tetragonal CrO2 (100) grown on cubic Xe (111) by ML-r2SCAN+rVV10 (remark: this method failed a lab check) → work per unit area to separate the interface into two free surfaces 0.2 J/m2